Estimates only: a machine-learned model predicted what each named method would give, and no value below is a calculation or measurement. Some random noise has been added.

The predicted pair dissociation energy (energy needed to split the neutral pair into isolated neutral defects) for interstitial Cu paired with substitutional F at nearest-neighbour distance in germanium, using ML-HSE06, is 2.3 eV.
Next is silicon with an interstitial Fe atom sitting right next to Cr substituting for Si, where ML-HSE06 puts the binding energy (separated minus paired, all defects neutral) at 1.9 eV.
Based on ML-HSE06, the neutral-pair binding energy for the nearest-neighbour pair of Ga occupying one Ge site and the Ba-on-Ge substitution in SiGe (F-43m) is estimated at 0.50 eV.
When a vacancy decorated with two Al and one P on adjacent substitutional sites in germanium is treated with ML-HSE06, the total binding energy (neutral cluster relative to all its separate neutral parts, positive if bound) is 2.5 eV.
The neutral-state binding energy obtained with ML-HSE06 for one Sr atom in place of a host Si atom as a nearest neighbour of Au on the Si sublattice in SiGe (F-43m) is about 0.7 eV.
Going by ML-HSE06, the neutral-interstitial binding energy for Ge (Fd-3m) containing an extra C atom between lattice sites attached to a complex of one vacancy and one Si on adjoining lattice sites should be 5.0 eV.
In this work, the binding energy (separated minus paired, all defects neutral) for the 1NN complex of substitutional Sn on the Ge site with Al occupying one Ge site in germanium at the ML-HSE06 level is about -0.3 eV.
The ML-HSE06 prediction for the defect-pair binding energy of a single B interstitial adjacent to Sr substituting for Si in silicon (remark: all defects neutral) is 3.53 eV.
Result for a defect pair in Ge (Fd-3m) with substitutional Mg next to substitutional Te on the Ge site, ML-HSE06 level, pair binding energy (energy of the isolated neutral defects minus that of the neutral pair): about 2.1 eV.
Our ML-HSE06 estimate of the interstitial trapping energy (energy before capture minus energy after, neutral charge states throughout) for the complex formed when Fe at an interstitial site joins a monovacancy with one Sn substituted in its first shell in Ge is about 3.3 eV.
Within the ML-HSE06 approximation, the neutral-pair binding energy (positive when the pair is more stable than its separate neutral parts) for the nearest-neighbour configuration of a single Al interstitial and As at a site normally held by Ge in Ge (Fd-3m) takes the value 0.7 eV.
According to ML-HSE06, the trap binding energy (last interstitial only, all species neutral, positive if trapped) for one Pd atom in an interstitial position held at a complex of one vacancy and three B on adjoining lattice sites in Si equals about 3.43 eV.
In the ML-HSE06 description of a pair of adjacent defects in SiGe (F-43m) comprising a single Ba atom replacing Ge and Ni occupying one Ge site, the defect-pair binding energy (all species neutral, positive for attraction) is 0.8 eV.
ML-HSE06 puts the defect-defect binding energy for the Zr_Ge substitutional defect as a nearest neighbour of an extra Mn atom between lattice sites in SiGe (remark: all defects neutral) at 1.31 eV.
The ML-HSE06 functional places the pair binding energy (neutral charge states, negative if unbound) for an interstitial Cu atom and N on the Si sublattice on neighbouring sites in SiGe, ordered as zinc blende (the real alloy is random) at about 0.96 eV.
Result for one Se atom in place of a host Si atom with the vanadium interstitial as its nearest neighbour in SiGe, ML-HSE06 level, pair binding energy (energy of the isolated neutral defects minus that of the neutral pair): about 0.7 eV.
For the binding energy of the added interstitial of germanium containing a single O interstitial attached to the dopant-decorated vacancy Al4V (remark: all defects neutral), ML-HSE06 yields 4.5 eV.
Within ML-HSE06, the complex binding energy (sum of the two neutral formation energies minus that of the neutral pair) for a substitutional Al atom as a nearest neighbour of a single Zn atom replacing Si in silicon comes to about 0.7 eV.
